an ML model of the study of adsorption in HSE06 (starting from r2SCAN's structures) gives a (310) slab of MgMn2Ge12W5Au4 (Cmme) an adsorption energy of O by HSE06 of -0.5 eV.
ML-r2SCAN meta-GGA predicts that a (121) slab of Y3InNi2Os (I4/m) has an adsorption energy of H2O by r2SCAN of -0.9 eV.
an ML model of the study of adsorption in HSE06 (starting from r2SCAN's structures) predicts that a (102) slab of TiSiTe (P4/nmm) has an adsorption energy of N by HSE06 of -0.3 eV.
an ML model of the study of adsorption in HSE06 (starting from r2SCAN+rVV10's structures) gives a (010) slab of Ni2SnP (Pbca) an adsorption energy of CO by HSE06 of -1.0 eV.
an ML model of the study of adsorption in HSE06 (starting from r2SCAN+rVV10's structures) predicts that a (100) slab of Y3GaN (Pm-3m) has an adsorption energy of S by HSE06 of -3.9 eV.
ML-RPBE predicts that a (110) slab of Si3Sn9Te4S12 (P4/mmm) has an adsorption energy of N by RPBE of 1.3 eV.
ML-RPBE gives a (102) slab of Eu3GaBi9SeO12 (P4mm) an adsorption energy of H by RPBE of -0.2 eV.
ML-r2SCAN meta-GGA predicts that a (001) slab of TaVN (P4/nmm) has an adsorption energy of O by r2SCAN of -0.1 eV.
an ML model of the study of adsorption in HSE06+D4 (starting from r2SCAN's structures) gives the (101) surface of Cu2AgSn4Sb4Se13 (I4/mmm) an adsorption energy of OH by HSE06+D4 of 0.3 eV.
an ML model of the study of adsorption in HSE06+D4 (starting from r2SCAN's structures) gives a (111) slab of V6AlSb (Pm-3) an adsorption energy of H by HSE06+D4 of -1.4 eV.
ML-RPBE predicts that a (010) slab of MnRh6Ga6 (Immm) has an adsorption energy of H by RPBE of -0.3 eV.
an ML model of the study of adsorption in HSE06+D4 (starting from r2SCAN+rVV10's structures) gives a (20-21) slab of Cs2Ge2Se5 (P6322) an adsorption energy of S by HSE06+D4 of 0.3 eV.
ML-r2SCAN meta-GGA gives a (011) slab of Sr3Ga4O9 (P-1) an adsorption energy of O by r2SCAN of 2.6 eV.
ML-r2SCAN meta-GGA predicts that the (001) surface of Ta7As6Pt2Au4W2Sn7 (Amm2) has an adsorption energy of H by r2SCAN of -0.2 eV.
ML-r2SCAN meta-GGA gives the (211) surface of TbPtGe2 (Immm) an adsorption energy of O by r2SCAN of -1.3 eV.
ML-RPBE predicts that a (105) slab of MgCuSn2P4 (I-4) has an adsorption energy of C by RPBE of 3.0 eV.
ML-RPBE predicts that the (100) surface of Hf3ZrO (Cm) has an adsorption energy of OH by RPBE of -2.2 eV.
ML-r2SCAN meta-GGA gives a (10-12) slab of La4TeS3 (P63/mmc) an adsorption energy of F by r2SCAN of -3.3 eV.
ML-r2SCAN meta-GGA predicts that a (001) slab of SnGa6 (I4/mmm) has an adsorption energy of H by r2SCAN of 0.3 eV.
ML-RPBE gives a (001) slab of Mn13Sn2 (P-1) an adsorption energy of N by RPBE of -1.4 eV.
ML-RPBE predicts that a (310) slab of BAl4 (I4/m) has an adsorption energy of Cl by RPBE of -1.3 eV.
ML-RPBE predicts that a (20-1) slab of Y6C2AsSe3 (C2/m) has an adsorption energy of N by RPBE of -0.8 eV.
ML-RPBE predicts that a (001) slab of Zr2RuB6 (Pbam) has an adsorption energy of H by RPBE of -0.7 eV.
an ML model of the study of adsorption in HSE06 (starting from r2SCAN's structures) gives the (01-12) surface of NaScO2 (R-3m) an adsorption energy of H by HSE06 of 1.0 eV.